Compound; Symmetry; Case; Functional; Remark; Result
C14H12CuN6O2S2; P-1; -; ML-r²SCAN+rVV10; -; formation energy from the elements -0.03 eV/atom
InMg6LiO8; Fm-3m, no. 225; neutral In vacancy (V_In), In-rich; ML-DFT (r2SCAN); -; energy of formation 7.16 eV
amorphous H82Y18; -; -; ML-DFT (r2SCAN); a learned potential made the glass; ΔE_form -0.84 eV/atom
TcFe3Ga3; Cmcm, no. 63; -; ML-DFT (r2SCAN); -; ω_p 3.39 eV
Co(N2H5)2(SO4)2; P-1; -; ML-r²SCAN+U+rVV10 and HSE06; -; static dielectric constant ε_0 5.58
Fe2KRbTe4; C2, no. 5; -; ML-r²SCAN+rVV10; -; m_h* 0.82 mₑ
glassy Al0.54Si0.46OxNy (N/(N+O) = 0.09); -; -; ML-hybrid DFT (HSE06); a learned potential made the glass; predicted bandgap with tail states 4.84 eV
Si3N4; P63/m; -; ML-DFT (r2SCAN); -; mean linear CTE at room temperature 0.8 ppm/K